Approximate values: calculated results with some random noise added.

For sample 3 of the contact of amorphous Ti$_{0.33}$Si$_{0.67}$ on silicon with Si replaced by P at plane 4, site 1 (4 Si neighbours), the dopant segregation energy referenced to the bulk expected from approximate r2SCAN (VASP, relaxed, k points: 4) is about -0.48 eV.
The approximate DFT-HSE06 functional places the association energy (positive means attraction) for (In$_{Ge}$–Sb$_{Ge}$)$^{0}$ formed from In$_{Ge}^{-1}$ + Sb$_{Ge}^{+1}$ for a complex of substitutional In and substitutional Sb (In$_{Ge}$–Sb$_{Ge}$) in α-Ge at 0.55 eV.
In the case of P interstitial migration in GeO$_2$ (P4$_2$/mnm, tetragonal, rutile, +3 charge state), the three-dimensional migration energy from approximate DFT-r2SCAN is 3.15 eV.
The approximate r2SCAN+rVV10 with HSE06 band edges data give the CBM of the film relative to the substrate for Cu$_2$CdGeS$_4$(010) (Pmn2$_1$)/CaS(100) (Fm$\bar{3}$m) as about -1.3 eV.
The n-type SBH for a film of Nb(110) on wurtzite-type GaN(11$\bar{2}$0), according to approximate r2SCAN+rVV10 with HSE06 band edges, is 0.90 eV.
Evaluating the (+2/+3) triple donor level above the valence band for a complex of substitutional Nb on the Zr site and an O-site vacancy (Nb$_{Zr}$–V$_{O}$) in monoclinic ZrO$_2$ with approximate DFT-r2SCAN gives about 2.56 eV.
We consider C on O's site next to Hf on Zr's site in monoclinic ZrO2 (P21/c) (remark: C_O–Hf_Zr(+6) may not be converged), for which the approximate PBE0 (+4/+6) transition level above the valence band is 2.82 eV.
[approximate DFT-HSE06] The association energy (positive means attraction) for neutral defects for a complex of substitutional Ca on the La site and a La-site vacancy (Ca$_{La}$–V$_{La}$) in rhombohedral AlLaO$_3$ (R$\bar{3}$c, rhombohedral) (remark: the host may rearrange around Ca_La–v_La(0)) is 1.3 eV.
Density functional theory with approximate r2SCAN+rVV10 with HSE06 band edges puts the VBM of the bottom layer relative to the top layer for the Bi$_2$Te$_2$Se/antimonene vdW heterojunction (remark: unreliable, as it has next to no gap; this method failed a lab check: barrier for holes) at about 0.71 eV.
